# Values estimated by a neural network

(001) Y6Si4Ge2O21 surface [P1]
functional: ML-DFT (r2SCAN)
surface energy: 1.13 J/m²